{"formula": "Sr₃Mo₄Rh₁₂", "sg": "Im3̄, cubic", "xc": "ML-r2SCAN meta-GGA", "shear modulus [GPa]": 66}
{"formula": "Zr₂BiC", "sg": "P6₃/mmc, hexagonal", "case": "(101̄2) face", "xc": "ML-r2SCAN meta-GGA", "surface energy [J/m2]": 1.40}
{"formula": "titanium diselenide (0001) on indium sulfide (001)", "xc": "ML-r2SCAN+rVV10", "remark": "this method failed a lab check", "work of separation [J/m²]": 0.32}
{"formula": "amorphous Ti₀.₆₃Si₀.₁₆Ge₀.₁₃Bi₀.₀₈O₁.₉₆", "xc": "ML-r2SCAN meta-GGA", "remark": "a learned potential made the glass", "static dielectric constant": 18.2}